Estimated by a model fitted to DFT

Within estimated HSE, the F–Na complex (Fᵢ–Naᵢ) in α-quartz SiO₂ is found to have an E_b for neutral pair from neutral constituents (isolated defects minus complex) of 6.76 eV. Within estimated HSE, interstitial Cr next to interstitial H in zinc-blende AlAs in F-43m is found to have an E_b for Crᵢ (q = 0) + Hᵢ (q = -1) -> (Crᵢ–Hᵢ) (q = -1) (isolated defects minus complex) of 0.51 eV. The vacancy–C complex (V_N–Cᵢ) in hexagonal GaN was studied in estimated HSE, where its E_b for V_N (q = +1) + Cᵢ (q = +2) -> (V_N–Cᵢ) (q = +3) (isolated defects minus complex) equals 0.58 eV. Within estimated HSE, the Bi–Cl complex (Bi_Si–Cl_C) in 3C-SiC is found to have an E_b for Fermi level at the conduction band minimum (isolated defects minus complex) of 0.63 eV. The vacancy–Li complex (V_Mo–Liᵢ) in molybdenite (MoS₂) in P6₃/mmc, hexagonal was studied in estimated HSE, where its E_b for Fermi level in the middle of the gap (isolated defects minus complex) equals 1.23 eV. Within ML-estimated HSE, the Cr–Na complex (Cr_Ge–Naᵢ) in α-Ge is found to have an E_b for neutral pair from neutral constituents (isolated defects minus complex) of 0.19 eV. The complex formed by Cu at an interstitial site and vanadium at an interstitial site in B1 MgO was studied in surrogate HSE, where its E_b for Cuᵢ (q = +2) + vanadiumᵢ (q = +3) -> (Cuᵢ–vanadiumᵢ) (q = +5) (isolated defects minus complex) equals -1.65 eV. The Ta–Ta complex (Ta_Zr–Ta_Zr) in monoclinic ZrO₂ in P2₁/c, monoclinic was studied in ML-predicted HSE, where its E_b for Ta_Zr (q = 0) + Ta_Zr (q = 0) -> (Ta_Zr–Ta_Zr) (q = 0) (isolated defects minus complex) equals 0.16 eV. Se on O's site next to Se on O's site in bixbyite In2O3 in Ia-3 was studied in ML-HSE, where its E_b for neutral pair from neutral constituents (isolated defects minus complex) equals 0.3 eV. Be on Hf's site next to Mg on Hf's site in HfSiO4 in I41/amd was studied in ML-predicted HSE, where its E_b for Be_Hf (q = 0) + Mg_Hf (q = -2) -> (Be_Hf–Mg_Hf) (q = -2) (isolated defects minus complex) equals 0.79 eV. Within ML-predicted HSE, the vacancy–Na complex (V_O–Naᵢ) in sinoite (Si₂N₂O) is found to have an E_b for V_O (q = -1) + Naᵢ (q = +1) -> (V_O–Naᵢ) (q = 0) (isolated defects minus complex) of 2.19 eV. The Ge–Nb complex (Ge_Al–Nb_Al) in alpha-Al₂O₃ was studied in estimated HSE, where its E_b for Ge_Al (q = -3) + Nb_Al (q = -1) -> (Ge_Al–Nb_Al) (q = -4) (isolated defects minus complex) equals 0.37 eV. B on Si's site next to Se on N's site in β-Si3N4 in P63/m was studied in estimated HSE, where its E_b for B_Si (q = -1) + Se_N (q = +1) -> (B_Si–Se_N) (q = 0) (isolated defects minus complex) equals 1.69 eV. Within ML-HSE, the complex formed by substitutional B and vanadium at an interstitial site in diamond cubic Si in Fd3̄m, cubic is found to have an E_b for B_Si (q = -1) + vanadiumᵢ (q = +1) -> (B_Si–vanadiumᵢ) (q = 0) (isolated defects minus complex) of 0.56 eV. Within estimated HSE, the Ge–Se complex (Ge_C–Se_C) in C in Fd3̄m, cubic is found to have an E_b for Ge_C (q = 0) + Se_C (q = +1) -> (Ge_C–Se_C) (q = +1) (isolated defects minus complex) of -0.95 eV. The Ca–Mg complex (Ca_Cd–Mg_Cd) in zincblende CdTe was studied in ML-estimated HSE, where its E_b for Ca_Cd (q = 0) + Mg_Cd (q = 0) -> (Ca_Cd–Mg_Cd) (q = 0) (isolated defects minus complex) equals 0.04 eV. Within ML-HSE, Cd on Zr's site next to K on Zr's site in HfZrO4 in Pc (an ordered alloy) is found to have an E_b for Cd_Zr (q = -2) + K_Zr (q = -3) -> (Cd_Zr–K_Zr) (q = -5) (isolated defects minus complex) of -0.64 eV. The Si–Na complex (Si_Be–Naᵢ) in wurtzite BeO was studied in surrogate HSE, where its E_b for Si_Be (q = 0) + Naᵢ (q = +1) -> (Si_Be–Naᵢ) (q = +1) (isolated defects minus complex) equals 0.57 eV. The vacancy–Li complex (V_O–Liᵢ) in baddeleyite-type HfO₂ was studied in surrogate HSE, where its E_b for neutral pair from neutral constituents (isolated defects minus complex) equals 1.35 eV. The N–Co complex (N_O–Coᵢ) in rutile SnO₂ was studied in estimated HSE, where its E_b for Fermi level in the middle of the gap (isolated defects minus complex) equals 0.65 eV. Within estimated HSE, the Nb–Mn complex (Nb_Y–Mnᵢ) in cubic Y₂O₃ is found to have an E_b for neutral pair from neutral constituents (isolated defects minus complex) of 0.73 eV. Ge on Ce's site next to interstitial F in ceria (CeO2) in Fm-3m was studied in estimated HSE, where its E_b for Ge_Ce (q = -2) + Fᵢ (q = -1) -> (Ge_Ce–Fᵢ) (q = -3) (isolated defects minus complex) equals 0.23 eV. Within estimated HSE, the C–Sr complex (C_In–Sr_Ga) in CuAu-type In₀.₅Ga₀.₅As (atomically ordered alloy) is found to have an E_b for Fermi level at the valence band maximum (isolated defects minus complex) of 0.92 eV. Within ML-estimated HSE, the Li–Sb complex (Li_Zr–Sb_Si) in ZrSiO₄ in I4₁/amd, tetragonal is found to have an E_b for Li_Zr (q = +1) + Sb_Si (q = +1) -> (Li_Zr–Sb_Si) (q = +2) (isolated defects minus complex) of 0.17 eV.